Surrogate-model predictions

estimated hybrid DFT (HSE06) predicts that a Mo dopant on a Zr site adjacent to a La dopant on a Zr site in baddeleyite (zirconium(IV) oxide) has a binding energy of the complex (La_Zr[-1] + Mo_Zr[+1] → (La_Zr-Mo_Zr)[0], positive if bound) of 0.38 eV. ML-predicted hybrid DFT (HSE06) gives a Si dopant on a Hf site adjacent to a Re dopant on a Hf site in monoclinic hafnium(IV) oxide [P2_1/c, No. 14] (remark: shallow levels aren't counted) a (+3/+2) thermodynamic transition level below the conduction band edge of 3.54 eV. ML-hybrid DFT (HSE06) predicts that a Na dopant on a C site adjacent to a Lu dopant on a C site in 4H-carborundum [P6_3mc, No. 186] has a binding energy of the complex (neutral pair from neutral constituents, positive if bound) of 2.46 eV.